| Compound | Functional | Interface energy [J/m²] |
|---|---|---|
| VGe$_2$/InAlP$_2$(001) interface | ML-r²SCAN | 1.00 |